ML-r2SCAN+rVV10 shifted to the HSE06 gap predicts that ZnTeMo3H4O15 [Pna2_1] has a theoretical maximum power conversion efficiency of a 0.5 μm thick solar cell from direct absorption of 0.0 %.